ML estimates for possibly hypothetical materials (not simulated directly).

Crystal; Space group; Theory; Elastic shear modulus [GPa]
Mg2ScNbN4; P2/m; ML-DFT (r2SCAN); 151